crystal, space group, functional, ρλ figure of merit along the worst transport axis [×10⁻¹⁶ Ω m²]
Fe₈LaSn₃, P3m1, ML-DFT (r2SCAN), 27.9